1. Ru(Zr) alloy at 500 K: ML-r2SCAN GB segregation free energy -0.66 eV
2. Au in Ru at 800 K: ML-r2SCAN GB segregation free energy -0.69 eV